Surrogate-model predictions

Task: estimate the ML-DFT-HSE06 result for a nearest-neighbor Mg_Ga–Va_Ga pair in wurtzite GaN.
Answer: association energy (energy released on pairing) for (Mg_Ga–Va_Ga)⁻ formed from Mg_Ga⁻ + Va_Ga⁰ 0.03 eV

Q: What does ML-DFT-HSE06 give for a nearest-neighbor Ag_Si–In_Si pair in diamond cubic Si?
A: The association energy (energy released on pairing) for neutral pair from neutral constituents is 1.4 eV.

Q: What does ML-estimated DFT-HSE06 give for a nearest-neighbor Crᵢ–Kᵢ pair in rock-salt MgO?
A: The association energy (energy released on pairing) for (Crᵢ–Kᵢ)⁺ formed from Crᵢ⁰ + Kᵢ⁺ is 0.29 eV.

Q: What does estimated DFT-HSE06 give for a nearest-neighbor Al_C–Nᵢ pair in C in Fd3̄m, #227?
A: The association energy (energy released on pairing) for (Al_C–Nᵢ)⁻ formed from Al_C⁻ + Nᵢ⁰ is 0.69 eV.

Task: estimate the ML-estimated DFT-HSE06 result for O on Te's site next to interstitial Mn in ZnTe in F-43m.
Answer: association energy (energy released on pairing) for Fermi energy at the valence band edge 0.33 eV

Q: What does surrogate DFT-HSE06 give for C on Te's site next to interstitial Cr in zinc-blende CdTe in F-43m?
A: The association energy (energy released on pairing) for (C_Te–Crᵢ)⁻ formed from C_Te²⁻ + Crᵢ⁺ is 1.07 eV.

Task: estimate the ML-predicted DFT-HSE06 result for a nearest-neighbor W_Zr–Y_Zr pair in monoclinic ZrO₂.
Answer: association energy (energy released on pairing) for (W_Zr–Y_Zr)⁰ formed from W_Zr⁺ + Y_Zr⁻ 0.34 eV

Q: What does estimated DFT-HSE06 give for a nearest-neighbor Hf_Ga–Va_In pair in CuAu-I ordered GaInAs₂ (ordered alloy structure)?
A: The association energy (energy released on pairing) for Fermi energy at mid-gap is 0.62 eV.